Values estimated by a neural network for materials that may not exist (not calculations)

Pt3In2Sn2 [C2/m] / ML-DFT (r2SCAN) / mean imaginary dielectric constant ε₂ due to interband transitions at wavelengths of 800 to 2500 nm 34.2
C22H32N12O10Mg [P-1] / ML-r2SCAN+rVV10 shifted to the HSE06 gap / RI at 589 nm 1.78
Y3Zn2Ge4 [C2/m] / ML-DFT (r2SCAN) / cohesive energy with SOC 4.08 eV atom⁻¹
CaMg30Ni2Te2O32 [Im-3m] / ML-r2SCANh / max. atomic moment 1.65 Bohr magnetons
In5Ge6 [Pnnm] / ML-DFT (r2SCAN) / negative of the ratio of the real to the imaginary part of the permittivity at 633 nm 0.29
YSiTe [P4/nmm] / ML-r2SCAN+rVV10 / absorptive part of the interband relative permittivity at 5 eV 10.5
PtTe2Cl2 [C2] / ML-r2SCAN+rVV10 / density of states effective mass of holes 1.63 mₑ
RhMg [Pm-3m] / ML-DFT (r2SCAN) / F_vib(200 K) 21.4 meV/atom
Tl15O14N7 [P-3] / ML-DFT (r2SCAN) / Young's modulus 22.1 GPa
CuCa2InS4 [I-42m] / ML-DFT (r2SCAN) / highest transverse thin-film piezoelectric coefficient e31,f 0.82 C m⁻²
Sc5Co4Os [P4/mmm] / ML-DFT (r2SCAN) / minimum unscreened ħω_p over polarizations 2.46 eV
a-Ti0.55Zr0.25Ta0.2O2.1 / ML-r2SCAN with HSE06's shift (remark: a learned potential made the glass; this method failed a lab check) / refractive index at a wavelength of 633 nm 2.303